Predictions of a model fitted to DFT for possibly hypothetical materials (not first-principles results):

When a neutral vacant In site (Va(In)) in AsNi9In2 (space group R-3m, #166) (In-rich) is calculated with ML-r2SCAN, the energy of formation is 2.1 eV.
When a neutral vacant La site (Va(La)) in LaGaO3 (space group Pnma, #62) (La-rich) is calculated with ML-r2SCAN, the energy of formation is 13.5 eV.
When a neutral vacant Se site (Va(Se)) in CuClSe2 (space group I-42d, #122) (Se-rich) is calculated with ML-r2SCAN, the energy of formation is 0.8 eV.
We ran ML-r2SCAN on a neutral Pd vacancy in ZrPd5In4 (space group P4/mmm) (Pd-rich) and found that its energy of formation is 0.9 eV.
When a neutral vacant Cr site (Va(Cr)) in Sr2CrPbO6 (space group C2/m, #12) (Cr-rich) is calculated with ML-r2SCAN+U, the energy of formation is 9.5 eV.
We ran ML-r2SCAN on a neutral vacant N site (Va(N)) in TiMo3N4 (space group Fmm2, #42) (N-rich) and found that its energy of formation is 1.8 eV.
We ran ML-r2SCAN on a neutral vacant In site (Va(In)) in In2FeIr4Ge3 (space group P-4m2, #115) (In-rich) and found that its energy of formation is 2.0 eV.
When a neutral Se vacancy in Cd4IrAuSe5S (space group P-1) (Se-rich) is calculated with ML-r2SCAN+rVV10, the energy of formation is 2.0 eV.
When a neutral Ni vacancy in TaNiGe (space group F-43m) (Ni-rich) is calculated with ML-r2SCAN, the energy of formation is 0.4 eV.
We ran ML-r2SCAN on a neutral Er vacancy in Sm2ErAlN4 (space group P2/m) (Er-rich) and found that its energy of formation is 8.3 eV.
When a neutral vacant Mg site (Va(Mg)) in SrCaMgAs2 (space group Cmc21, #36) (Mg-rich) is calculated with ML-r2SCAN+rVV10, the energy of formation is 3.2 eV.
We ran ML-r2SCAN+rVV10 on a neutral vacant Se site (Va(Se)) in Tl2Zn6Ga3AuSe12 (space group P-3, #147) (Se-rich) and found that its energy of formation is 2.1 eV.